Surrogate-model predictions

estimated r2SCAN+rVV10 gives Pnma Pt2Ge3(201) on Fm-3m Au(110) a separation work of 2.15 J/m².
estimated r2SCAN+rVV10 gives Nb(110)/Mo₂N(001) (remark: this method has passed no lab check, and failed one on pairs that react) an ideal work of separation (W_sep) of 4.13 J/m².
estimated r2SCAN+rVV10 gives Mo(110) [Im3̄m] grown on Sr₂ZnN₂(110) [I4/mmm] (remark: this method failed a lab check: work of separation) a separation work of 2.36 J/m².
estimated r2SCAN+rVV10 predicts that Yb(110) [Fm3̄m] grown on Dy(101̄0) [P6₃/mmc] has a separation work of 1.8 J/m².